Surrogate-model predictions

{"formula": "Cmcm Nb2B3(010) on P4/nmm Ta2Se(001)", "xc": "ML-predicted r2SCAN+rVV10", "work of separation [J/m²]": 1.77}
{"formula": "F-43m TiPtSn(100) on Fm-3m SrS(100)", "xc": "ML-predicted r2SCAN+rVV10", "work of separation [J/m²]": 1.1}